Estimates, from a fitted model

For each compound: ML-estimated bulk modulus B [GPa]; ML-estimated volume per atom [Å³/atom]; ML-estimated elastic modulus [GPa]; ML-estimated characteristic Debye temperature [kelvins]
Ga<sub>2</sub>Si<sub>2</sub>PbO<sub>8</sub> 74 13.83 89 370
PbAl<sub>2</sub>Ge<sub>2</sub>O<sub>8</sub> 73 14.21 88 370
NiHO<sub>2</sub> 110 8.21 128 490
MgTi<sub>2</sub>CuO<sub>6</sub> 160 10.34 210 590
RbSbSiO<sub>4</sub> 36 17.00 56 300
MnBiRh 90 20.2 77 200
TlFeAsCl<sub>6</sub> 16 27.2 20.2 160
Zr<sub>5</sub>PdBi<sub>3</sub> 100 22.6 133 240
EuFe<sub>2</sub>Sb<sub>2</sub> (I4/mmm) 36 22.0 64 200
Pr2Ge2O7 130 13.55 140 420
VFeSi 190 12.26 260 520
CuMo3O10 43 13.92 66 330
HO<sub>3</sub> 8 10.99 18.0 270
FeSe<sub>0.77</sub>S<sub>0.23</sub> 36 18.60 54 220
Ag<sub>2</sub>CoPdO<sub>4</sub> 150 11.98 106 300
V<sub>2</sub>W<sub>3</sub>N 310 13.10 326 390